Estimates for ideal, clean interfaces

| Compound | Method | Work of separation (WoS) [J/m²] |
|---|---|---|
| F-43m GaP(100) on I4/mmm Sr3Ti2O7(001) | surrogate r2SCAN+rVV10 | 1.19 |